Crystal	Symmetry	Functional	Mean interband ε″ (800–2500 nm)
CaY7Zn3	Pm	ML-r2SCAN	37.0
Zr5GeN4	R-3m	ML-r2SCAN	50.7
Ba2Si4PdGa3	#119	ML-r2SCAN	31.6
copper gallium silicide (Cu6GaSi)	#25	ML-r2SCAN	25.0
barium lead germanide (Ba2PbGe2)	#65	ML-r2SCAN	17.6
yttrium aluminum silicide (Y3Al2Si4)	#12	ML-r2SCAN	37.3
Sr4CaMg3 intermetallic	#47	ML-r2SCAN	22.3
BaY3Fe	Pm-3m	ML-r2SCAN	25.8
Sr3MgGa6Ir2	Cm	ML-r2SCAN	34.5
Mg2Ag3Ge	R-3m	ML-r2SCAN	41.0
Sr8Zn2Si6GeIr7	P-6	ML-r2SCAN	22.6
bismuth aluminum arsenide (Bi3AlAs4)	#221	ML-r2SCAN+rVV10	80.8
Ti2OsPd intermetallic	#225	ML-r2SCAN	40.5
rhodium bismuth antimonide (Rh2BiSb)	#31	ML-r2SCAN	30.7
Sr6ScAl5In3Ni3	P6/mmm	ML-r2SCAN	30.3
La6Rh2IrTe3	C2/m	ML-r2SCAN+rVV10	10.1
Hf2SiAsS2	P-4m2	ML-r2SCAN	11.5
scandium zirconium niobium boride (Sc2ZrNb5B2)	#127	ML-r2SCAN	47.7
Rb2Ba2InCu3 intermetallic	#166	ML-r2SCAN	23.3
Li6La2InSn intermetallic	#1	ML-r2SCAN	29.4
gamma-brass Cu9Ga4	-	ML-r2SCAN	58.9
Co3Ni3In2	Pmmm	ML-r2SCAN	47.2
Ag2CuTaBi4 intermetallic	#121	ML-r2SCAN+rVV10	33.1
rubidium thallium copper selenide (RbTl3Cu8Se8)	#25	ML-r2SCAN	5.6